Surrogate-model predictions

Crystal & Theory & Remark & Work of interfacial separation [J/m2] \\
\hline
AlB2-type YSi2(11-20)/cubic MgPd(110) & estimated r2SCAN+rVV10 & - & 1.89 \\
tetragonal Pd4Se(001)/rhombohedral Fe2O3(01-12) & estimated r2SCAN+rVV10 & this method failed a lab check: work of separation & 1.92 \\
Pm-3m NdZn(111) on P63/mmc Ta3AlC2(0001) & estimated r2SCAN+rVV10 & - & 3.55 \\
P4/mmm FePt(101) on Cmce CoGe2(110) & estimated r2SCAN+rVV10 & - & 3.1 \\